Source of all values: a machine-learned model estimating the named method's output, not calculations or measurements. Some random noise has been added.

At the ML-predicted r2SCAN level, the relaxed work of separation for the Pt(001)/IrO2(110) (rutile structure) junction incorporating 9.0e14 B atoms per square centimetre (remark: not checked against measurements) is 2.4 J/m².
ML-predicted r2SCAN+rVV10 relaxed interfacial work of separation for an interface holding S at a dose of 2.4e14 cm^-2 between Sn(100) and lithium niobate-type LiNbO3(11-20) (remark: this method failed a lab check: a work of adhesion's change between two substrates): about 0.46 J/m².
For an overlayer of Pt(001) on LiNbO3(11-20) (lithium niobate structure) with 3.7e14 atoms/cm² of C at the buried interface (remark: this method failed a lab check: a work of adhesion's change between two substrates), the ML-predicted r2SCAN+rVV10 interfacial work of separation is 0.78 J/m2.
Within ML-predicted r2SCAN, the work of adhesion (energy per area to part the interface into relaxed surfaces, leaving the impurity where the energy is lower) for a film of Pt(001) on paratellurite-type TeO2(101) with 0.65 ML of B at the interface (remark: not checked against measurements) comes to 1.12 J/m².
Question: For Pd(001) on NbN(001) (rock salt structure) with an amount of C equivalent to 1/3 ML between them (remark: this method has passed no lab check, and failed one on pairs that react), what is the relaxed separation work (lower of the values for leaving the impurity on the film or on the substrate) in ML-predicted r2SCAN+rVV10? Answer: about 2.1 J/m2.
The ML-predicted r2SCAN+rVV10 functional places the interfacial work of separation for W(110) in contact with ThO2(111) (fluorite structure) across an interface containing 10.2 Cl atoms per square nanometre (remark: this method failed a lab check: a work of adhesion's change between two substrates) at 0.4 J/m².
Estimated work of separation after relaxation for Cu(111) deposited over N at 0.91 monolayer coverage on MnP-type NiGe(011) (remark: not checked against measurements) (ML-predicted r2SCAN): 0.15 J/m2.
ML-predicted r2SCAN relaxed interfacial work of separation for Nb(110)/rutile-type MgF2(101) with 8.5e14 atoms/cm² of P between film and substrate (remark: not checked against measurements): 0.0 J/m².
The relaxed film-substrate work of separation that ML-predicted r2SCAN+rVV10 assigns to TiAl(101) in contact with TaN-ended ε-Fe2N-type Ta2N(11-21) across an interface containing O impurities at 4.9e14 cm⁻² (remark: this method has passed no lab check, and failed one on pairs that react) is 2.3 J/m².
With ML-predicted r2SCAN, the relaxed work of separation for the Sn(100)/TiSi2(001) (C49 structure) interface with Cl at 1.30 monolayer coverage (remark: not checked against measurements) is 0.99 J/m².
Turning to the Al3Sc(111)/C49-type TiSi2(001) stack with 3.5 atoms/nm² of B between the layers (remark: this method has passed no lab check, and failed one on pairs that react), the ML-predicted r2SCAN+rVV10 interfacial work of separation (both surfaces relaxed, impurity retained by the one that binds it more strongly) amounts to 2.2 J/m2.
